Properties predicted by machine learning

When GaAs(001) covered by Zr is calculated with ML-r2SCAN, the interface energy is -1.73 J/m². We ran ML-r2SCAN on CdZnTe2(001) covered by VN and found that its interface energy is 0.72 J/m². We ran ML-r2SCAN on In2AsP(001) covered by ScP and found that its interface energy is 0.73 J/m². We ran ML-r2SCAN on InAlAs2(001) covered by CrB and found that its interface energy is 2.18 J/m². We ran ML-r2SCAN on Ga2AsP(001) covered by V3Pd and found that its interface energy is 0.37 J/m². When ZnS(001) covered by Rh2P is calculated with ML-r2SCAN, the interface energy is 1.30 J/m². When Ge(110) covered by GdSi2 is calculated with ML-r2SCAN, the interface energy is -0.13 J/m². We ran ML-r2SCAN on InP(001) covered by NbIr3 and found that its interface energy is 0.87 J/m². When 3C-SiC(001) covered by Pd is calculated with ML-r2SCAN, the interface energy is -0.37 J/m². When AlGaN2(10-10) covered by LaCu2 is calculated with ML-r2SCAN, the interface energy is 0.20 J/m². When ZnSe(001) covered by Ta is calculated with ML-r2SCAN, the interface energy is 0.49 J/m². We ran ML-r2SCAN on ScNi on SiGe(110) and found that its interface energy is -0.57 J/m².